Estimated by a model fitted to DFT

Q: What does ML-predicted r²SCAN+rVV10 give for CsCl-type TbZn (110) deposited on trigonal Zr5Te6 (11-20)?
A: The work of separation W_sep is 1.83 J m-2.